Estimates from a network trained on simulations for known or invented materials

ML-DFT-HSE06 gives Mg on In's site in InP [F-43m] (remark: further charges may be stable) a trap level E_t − E_v (0/−) of 0.0 eV. ML-DD-RSH-CAM gives Se vacancy in Cd4MnTeSe4 [I-4] (remark: further charges may be stable) a trap level E_t − E_v (0/−) of 2.3 eV. ML-DD-RSH-CAM gives a vacancy on the tellurium sublattice in Nb3Sb2Te5 [#217] (remark: further charges may be stable) a trap level E_t − E_v (0/−) of 0.8 eV. ML-DFT-HSE06 gives a ruthenium dopant on a germanium site in GeSSe [#14] (remark: further charges may be stable) a trap level E_t − E_v (0/−) of 1.6 eV. ML-r2SCAN+rVV10 with HSE06 band edges gives a germanium dopant on an antimony site in AgK2S4Sb [#34] (remark: further charges may be stable) a trap level E_t − E_v (0/−) of 0.6 eV. ML-DD-RSH-CAM predicts that Nb on W's site in WMoTe2Se2 [P-6m2] (remark: further charges may be stable) has a trap level E_t − E_v (0/−) of 0.1 eV. ML-DD-RSH-CAM predicts that a native oxygen interstitial in BaH2O7P2 [#15] (remark: further charges may be stable) has a trap level E_t − E_v (0/−) of 5.1 eV. ML-r2SCAN with HSE06 band edges predicts that a magnesium dopant on a gallium site in As26Ga27N [#1] (remark: further charges may be stable) has a trap level E_t − E_v (0/−) of 0.0 eV. ML-r2SCAN with HSE06 band edges predicts that a tin dopant on a hafnium site in Ba3F10Hf [#63] (remark: further charges may be stable) has a trap level E_t − E_v (0/−) of 6.5 eV. ML-r2SCAN with HSE06 band edges gives Cd vacancy in Mg4Cd2SeS5 [P3m1] (remark: further charges may be stable) a trap level E_t − E_v (0/−) of 1.0 eV. ML-r2SCAN with HSE06 band edges predicts that a nitrogen dopant on an oxygen site in HfO7Pa2 [#166] (remark: further charges may be stable) has a trap level E_t − E_v (0/−) of 1.6 eV. ML-DD-RSH-CAM predicts that a cadmium dopant on a magnesium site in CaTi2O4-type Al2MgO4 (remark: further charges may be stable) has a trap level E_t − E_v (0/−) of 7.9 eV. ML-DFT-HSE06 predicts that a vacancy on the vanadium sublattice in Mn2Se4Tl2V [#12] (remark: further charges may be stable) has a trap level E_t − E_v (0/−) of 0.4 eV. ML-r2SCAN+rVV10 with HSE06 band edges gives a vacancy on the arsenic sublattice in AlAs4CuSi2 [#31] (remark: further charges may be stable) a trap level E_t − E_v (0/−) of 0.4 eV. ML-DFT-HSE06 gives a nickel dopant on a vanadium site in O5V2 [#62] (remark: further charges may be stable) a trap level E_t − E_v (0/−) of 2.2 eV. ML-DFT-HSE06 predicts that Ti on Si's site in ZnSiAs2 [I-42d] (remark: further charges may be stable) has a trap level E_t − E_v (0/−) of 1.0 eV. ML-r2SCAN+rVV10 with HSE06 band edges predicts that Na on Li's site in NaLiAs2S4 [P1] (remark: further charges may be stable) has a trap level E_t − E_v (0/−) of 2.1 eV. ML-r2SCAN with HSE06 band edges gives a vacancy on the titanium sublattice in O7PbTi3 [#148] (remark: further charges may be stable) a trap level E_t − E_v (0/−) of 0.6 eV. ML-DFT-HSE06 predicts that Mo on As's site in KAs [P212121] (remark: further charges may be stable) has a trap level E_t − E_v (0/−) of 1.1 eV. ML-r2SCAN with HSE06 band edges predicts that a sulfur dopant on a fluorine site in BaF4Mg [#36] (remark: further charges may be stable) has a trap level E_t − E_v (0/−) of 4.5 eV. ML-r2SCAN with HSE06 band edges gives F vacancy in RbAg2F5 [C2/c] (remark: further charges may be stable) a trap level E_t − E_v (0/−) of 1.8 eV. ML-DFT-HSE06 predicts that a lithium dopant on a strontium site in K2O12P4Sr [#82] (remark: further charges may be stable) has a trap level E_t − E_v (0/−) of 0.9 eV. ML-r2SCAN with HSE06 band edges gives interstitial hydrogen in AsCrO8SrV [#44] (remark: further charges may be stable) a trap level E_t − E_v (0/−) of 3.1 eV. ML-r2SCAN with HSE06 band edges gives a native oxygen interstitial in AuBa5KMoO10 [#14] (remark: further charges may be stable) a trap level E_t − E_v (0/−) of 1.8 eV. ML-DD-RSH-CAM predicts that a magnesium dopant on a thulium site in pyrochlore O7Ti2Tm2 (remark: further charges may be stable; 4f levels left out) has a trap level E_t − E_v (0/−) of 1.3 eV. ML-r2SCAN with HSE06 band edges gives a selenium dopant on a phosphorus site in MnP4 [#2] (remark: further charges may be stable) a trap level E_t − E_v (0/−) of 1.4 eV. ML-r2SCAN with HSE06 band edges gives interstitial hydrogen in BrMoNdO4 [#2] (remark: further charges may be stable; 4f levels left out) a trap level E_t − E_v (0/−) of 2.9 eV. ML-DFT-HSE06 predicts that a nitrogen dopant on a sulfur site in CuGaHg2S4 [#82] (remark: further charges may be stable) has a trap level E_t − E_v (0/−) of 0.1 eV. ML-r2SCAN with HSE06 band edges predicts that a titanium dopant on a nitrogen site in Mg12MoN16Se2W [#22] (remark: further charges may be stable) has a trap level E_t − E_v (0/−) of 2.5 eV. ML-DFT-HSE06 predicts that a fluorine dopant on an oxygen site in HfO2 [#14] (remark: further charges may be stable) has a trap level E_t − E_v (0/−) of 5.7 eV. ML-DFT-HSE06 predicts that a vacancy on the lithium sublattice in KLi2O15Si6Y [#74] (remark: further charges may be stable) has a trap level E_t − E_v (0/−) of 1.0 eV. ML-r2SCAN with HSE06 band edges predicts that a vacancy on the magnesium sublattice in BaMg2S3 [#71] (remark: further charges may be stable) has a trap level E_t − E_v (0/−) of 0.7 eV.